Estimates, from a fitted model

For each compound: ML-estimated bulk modulus [GPa]; ML-estimated formation enthalpy [eV/at.]; ML-estimated melting point [K]; ML-estimated shear modulus [gigapascals]; ML-estimated Young's modulus [GPa]
Mg2SnSiO6: 145 -2.80 2000 83 210
Co2Zr3O8: 160 -2.97 2100 71 190
Li7H5: 24.4 -0.35 670 24.3 53
CaO2: 109 -2.26 1700 56 140
LuTa12: 184 -0.02 2900 67 180
Sb1.9As0.1Se3: 30.0 -0.25 830 14.4 35
Be2Si0.97Ge0.03O4: 203 -3.13 2000 100 260
Rb0.2075Cs0.6225Fe1.72Se2: 21.2 -0.74 1200 10.9 28
CoNb: 221 -0.18 1700 81 230
Mo5LaC2: 206 -0.16 2200 88 230
Ba3PrPb8: 34.9 -0.58 1200 17.2 45
Ni0.2Pd0.2Co0.4Cr0.2: 175 -0.02 1500 83 220
Mg0.6Ca0.4O: 132 -3.17 2500 98 230
NdCo4Sb12: 91 -0.27 1200 58 140
Mg3P0.2239Bi0.4975Sb1.2686Te0.01: 43.9 -0.49 1200 15.9 41
Al0.998Mn0.002CO3: 132 -2.40 1300 83 210
YbCuTe2O8: 100 -1.68 1400 50 130
Rb2BiAsWO8: 42.6 -1.92 1100 21.7 56
TaNb10Si2P5: 203 -0.87 2400 113 290
Al3S: 72 -0.44 1200 37.1 90
Cs4ZrW4O16: 54 -2.51 1300 29.1 76
YbV2Sb2: 65 -0.54 1600 31.9 80
LaNdO3: 132 -3.74 2500 59 150
As4O3: 18.5 -0.87 670 12.0 29